formula	functional	remark	work of separation [J/m²]
Pb(001)–GeO₂(100) (rutile type) interface	ML-r2SCAN+rVV10	this method failed a lab check	0.43